Q: What does ML-r2SCAN+rVV10 shifted to the HSE06 gap give for Bi2Cs2Pd in Cmcm?
A: The efficiency of an ideal solar cell 0.5 μm thick by direct absorption is 25.9 %.

Q: What does ML-r2SCAN shifted to the HSE06 gap give for RbSbF6 in P42/mcm?
A: The efficiency of an ideal solar cell 0.5 μm thick by direct absorption is 0.0 %.

Q: What does ML-r2SCAN shifted to the HSE06 gap give for BeLi2O4Ti in I-4?
A: The efficiency of an ideal solar cell 0.5 μm thick by direct absorption is 0.0 %.

Q: What does ML-r2SCAN+U shifted to the HSE06 gap give for As4MgO12 in P21?
A: The efficiency of an ideal solar cell 0.5 μm thick by direct absorption is 0.4 %.

Q: What does ML-r2SCAN+rVV10 shifted to the HSE06 gap give for Cl3Cs2FPt in Amm2?
A: The efficiency of an ideal solar cell 0.5 μm thick by direct absorption is 0.2 %.

Q: What does ML-r2SCAN+rVV10 shifted to the HSE06 gap give for Cs13NaAg3Bi3Te4 in Pnma?
A: The efficiency of an ideal solar cell 0.5 μm thick by direct absorption is 22.1 %.

Task: estimate the ML-r2SCAN shifted to the HSE06 gap result for Na2O7Si3 in P21/c.
Answer: efficiency of an ideal solar cell 0.5 μm thick by direct absorption 0.0 %

Task: estimate the ML-r2SCAN+rVV10 shifted to the HSE06 gap result for GaMnS5Sr2 in Cmc21.
Answer: efficiency of an ideal solar cell 0.5 μm thick by direct absorption 22.5 %

Task: estimate the ML-r2SCAN shifted to the HSE06 gap result for ZnSnP2O7 in P-1.
Answer: efficiency of an ideal solar cell 0.5 μm thick by direct absorption 0.0 %

Task: estimate the ML-r2SCAN shifted to the HSE06 gap result for TlLu(AsO4)2 in I-4m2.
Answer: efficiency of an ideal solar cell 0.5 μm thick by direct absorption 0.5 %

Task: estimate the ML-r2SCAN+rVV10 shifted to the HSE06 gap result for PRb3Se4 in Pnma.
Answer: efficiency of an ideal solar cell 0.5 μm thick by direct absorption 3.2 %

Task: estimate the ML-r2SCAN shifted to the HSE06 gap result for Li3LuRh2O6 in C2/m.
Answer: efficiency of an ideal solar cell 0.5 μm thick by direct absorption 0.7 %

Task: estimate the ML-r2SCAN shifted to the HSE06 gap result for Br8CaSr3 in I4/mmm.
Answer: efficiency of an ideal solar cell 0.5 μm thick by direct absorption 0.0 %

Task: estimate the ML-r2SCAN+rVV10 shifted to the HSE06 gap result for I6KLaNa2 in Cccm.
Answer: efficiency of an ideal solar cell 0.5 μm thick by direct absorption 0.0 %

Q: What does ML-r2SCAN shifted to the HSE06 gap give for double perovskite La2MgO6Pt?
A: The efficiency of an ideal solar cell 0.5 μm thick by direct absorption is 0.1 %.

Task: estimate the ML-r2SCAN shifted to the HSE06 gap result for C7Ge7Si in Pnnm.
Answer: efficiency of an ideal solar cell 0.5 μm thick by direct absorption 11.1 %

Task: estimate the ML-r2SCAN shifted to the HSE06 gap result for Cs2F6Th in Immm.
Answer: efficiency of an ideal solar cell 0.5 μm thick by direct absorption 0.0 %

Task: estimate the ML-r2SCAN+rVV10 shifted to the HSE06 gap result for Gd2S3 in Fd-3.
Answer: efficiency of an ideal solar cell 0.5 μm thick by direct absorption 2.2 %

Task: estimate the ML-r2SCAN shifted to the HSE06 gap result for Al2LiN4Sb in I-42m.
Answer: efficiency of an ideal solar cell 0.5 μm thick by direct absorption 1.1 %

Q: What does ML-r2SCAN+rVV10 shifted to the HSE06 gap give for MoOsI2O6 in P212121?
A: The efficiency of an ideal solar cell 0.5 μm thick by direct absorption is 26.8 %.

Q: What does ML-r2SCAN shifted to the HSE06 gap give for AgAl5AsIrO12 in C2/c?
A: The efficiency of an ideal solar cell 0.5 μm thick by direct absorption is 4.8 %.

Q: What does ML-r2SCAN+rVV10 shifted to the HSE06 gap give for InNaP2Rb2 in Ibam?
A: The efficiency of an ideal solar cell 0.5 μm thick by direct absorption is 19.8 %.

Q: What does ML-r2SCAN+rVV10 shifted to the HSE06 gap give for K2Se6Sn2U in C2/m?
A: The efficiency of an ideal solar cell 0.5 μm thick by direct absorption is 22.9 %.

Q: What does ML-r2SCAN shifted to the HSE06 gap give for LaAg3Se3 in P-31m?
A: The efficiency of an ideal solar cell 0.5 μm thick by direct absorption is 25.6 %.

Task: estimate the ML-r2SCAN+U shifted to the HSE06 gap result for Rb2KCoF6 in Immm.
Answer: efficiency of an ideal solar cell 0.5 μm thick by direct absorption 0.0 %

Task: estimate the ML-r2SCAN+U shifted to the HSE06 gap result for Cr2Ga5In4O18Pb in P-3m1.
Answer: efficiency of an ideal solar cell 0.5 μm thick by direct absorption 2.8 %

Task: estimate the ML-r2SCAN shifted to the HSE06 gap result for F18PaPd2PrSe2 in R-3.
Answer: efficiency of an ideal solar cell 0.5 μm thick by direct absorption 0.4 %

Task: estimate the ML-r2SCAN+rVV10 shifted to the HSE06 gap result for Si5H9F3O2 in P21/m.
Answer: efficiency of an ideal solar cell 0.5 μm thick by direct absorption 0.0 %

Q: What does ML-r2SCAN+rVV10 shifted to the HSE06 gap give for Br33Cl2HNa3Y in R3m?
A: The efficiency of an ideal solar cell 0.5 μm thick by direct absorption is 6.3 %.

Task: estimate the ML-r2SCAN+rVV10 shifted to the HSE06 gap result for Li3ZrCl7 in Cm.
Answer: efficiency of an ideal solar cell 0.5 μm thick by direct absorption 0.1 %

Task: estimate the ML-r2SCAN+rVV10 shifted to the HSE06 gap result for K2CaCl4 in I4/mmm.
Answer: efficiency of an ideal solar cell 0.5 μm thick by direct absorption 0.0 %

Q: What does ML-r2SCAN shifted to the HSE06 gap give for N2RbV in C2/c?
A: The efficiency of an ideal solar cell 0.5 μm thick by direct absorption is 21.4 %.